# Predictions of a model fitted to DFT for materials that may not exist

formula; space group; functional; universal anisotropy index (5G_V/G_R + K_V/K_R − 6)
Ta16Nb2Ge3C6S15; P-6m2, No. 187; ML-r2SCAN; 0.74
ZrNiGa2; I4mm; ML-r2SCAN; 0.157
ZrCr2; P6_3/mmc, No. 194; ML-r2SCAN; 0.179
V2Co(SO4)2(PuO3)2; P-1, No. 2; ML-r²SCAN+U; 0.86
TaZn3Ge2; I4/mmm, No. 139; ML-r2SCAN; 0.85
Sr5SiAg6P2Pd10; P-6m2; ML-r2SCAN; 0.242
Mg8Ni6Pd16Pt3; Fm-3m; ML-r2SCAN; 0.67
LaRhSiN; P4/nmm, No. 129; ML-r2SCAN; 0.257
Hf2Al2SiAg2O10; C2/c; ML-r2SCAN; 1.20
ordered Ba0.5Ca0.5Zr2; P4/mmm, No. 123; ML-r2SCAN; 1.31
ordered Ba0.75Sr0.25AlNO; Cmce, No. 64; ML-r²SCAN+rVV10; 0.77
Ca2PtGe2; C2/m; ML-r2SCAN; 0.273
CaIrGeSi2; I4mm, No. 107; ML-r2SCAN; 0.083
Cr3InCu18Ag2; P2_1, No. 4; ML-r2SCAN; 0.270
Sc5Sb2; Cmcm; ML-r2SCAN; 0.39
LaIn2B2Co; I4/mmm; ML-r2SCAN; 0.50
Pd3ZrO6; P21/m; ML-r2SCAN; 1.12
AlRhPdSn; F-43m, No. 216; ML-r2SCAN; 7.1
K2PtBr4; P4/mmm; ML-r²SCAN+rVV10; 0.51
Sr2RuS8O28; P2_1/c, No. 14; ML-r2SCAN; 0.82
Y2CuIn8; P4/mmm; ML-r2SCAN; 0.185
K2HgP2O7; P4_2/mnm, No. 136; ML-r2SCAN; 0.50
YTaTiSe2S2; R-3m; ML-r2SCAN; 1.74
Au2GaNb3; P-4m2, No. 115; ML-r2SCAN; 1.91